Al$_{2}$CrAs$_{3}$O$_{12}$ [C2/m] by ML-r2SCAN+U => shear modulus G 112 GPa
BaCuV$_{2}$O$_{7}$ [Pnma], neutral vacancy on the barium sublattice, Ba-rich by ML-r²SCAN => defect formation enthalpy ΔH$_{f}$ 10.09 eV
Sn$_{3}$N$_{4}$ [P6$_{3}$/m] by ML-r²SCAN => mean linear CTE at 300 K 1.7 10⁻⁶/K
Ag2InTlTe4 [I-4], Ag vacancy by ML-DD-RSH-CAM (remark: further charges may be stable) => (0/-) defect level above the top of the valence band 0.01 eV
Ca$_{2}$MgZn$_{6}$ [P$\bar{3}$m1] by ML-r²SCAN => bulk resistivity at room temperature 19.4 micro-ohm cm
SrGeTeO$_{6}$ [P312], vacancy on the oxygen sublattice by ML-DD-RSH-CAM (remark: further charges may be stable) => (+/0) defect level above the top of the valence band 3.94 eV
NiSc$_{4}$O$_{8}$ (001) surface [Cmmm] by ML-r²SCAN => specific surface energy 1.19 J m⁻²
Fe$_{2}$VSe$_{4}$ [I$\bar{4}$2m] by ML-r2SCAN+rVV10 (remark: without LO-TO splitting) => highest phonon wavenumber at q = 0 (without LO–TO splitting) 324 cm-1
Cu$_{2}$ZnO$_{3}$ [Pmmn] by ML-r2SCAN+U and HSE06 => static dielectric constant ε$_{0}$ 12.3
MnS [Fm-3m], S migration by the vacancy mechanism, charge: -2, path: the easiest by ML-r2SCAN on a learned potential's paths => diffusion barrier 1.55 eV
CuNiMoO$_{5}$ [C2/c] by ML-HSE06 => predicted band gap 2.66 eV
BaCa$_{4}$MgMoWO$_{12}$ [Cm] by ML-r²SCAN => formation energy -2.94 eV/atom
GaAs (001) contacted by ZrGa$_{2}$ by ML-r2SCAN with HSE06 band edges (remark: this method failed a lab check) => Schottky barrier Φ$_{n}$ 0.51 eV
C₁₁H₁₀AgN₃O₃ [P2/c] by ML-r2SCAN+rVV10 => formation energy -0.12 eV/atom
GeSi$_{4}$H$_{2}$Br [C2/m] by ML-r2SCAN+rVV10 => predicted band gap 1.51 eV
ML MoSe$_{2}$ in contact with Pd (111) by ML-r2SCAN+rVV10 => unrelaxed work of adhesion 1.32 J m⁻²
SnBrF [P2$_{1}$2$_{1}$2$_{1}$] by ML-r²SCAN (remark: without LO-TO splitting) => highest phonon wavenumber at q = 0 (without LO–TO splitting) 366 cm-1
ML arsenene in contact with VTe$_{2}$ by ML-r2SCAN+rVV10 with HSE06 band edges (remark: this method failed a lab check) => Schottky barrier Φ$_{n}$ 1.19 eV
face-centered cubic Pb (100)/hexagonal BeO (10$\bar{1}$0) contact by ML-r2SCAN+rVV10 with HSE06 band edges (remark: this method failed a lab check) => Schottky barrier Φ$_{n}$ 4.83 eV
Gd$_{3}$Al$_{5}$S$_{12}$ [Ia$\bar{3}$d] by ML-r2SCAN, averaged at 300 K, over all directions => avg. m$_{h}$* 1.74 mₑ
Ca$_{2}$Ta$_{6}$Si$_{4}$Ni$_{3}$Rh$_{5}$ (210) surface [Fm$\bar{3}$m] by ML-r²SCAN => work function 3.79 eV
K$_{4}$Rb$_{5}$ErZr$_{5}$O$_{16}$ [P4/m], at 300 K by ML-r²SCAN => monoisotopic lattice thermal conductivity 1.87 W m-1 K-1
Ba$_{3}$Sb$_{2}$O$_{8}$ [R$\bar{3}$m], substitutional selenium impurity at the antimony site by ML-r2SCAN with HSE06 band edges (remark: further charges may be stable) => (+/0) defect level above the top of the valence band 3.72 eV
P6/mmm SrAg5(10-10) on F-43m InP(111)B by ML-r2SCAN+rVV10 with HSE06 band edges (remark: this method failed a lab check) => Schottky barrier Φ$_{n}$ 0.37 eV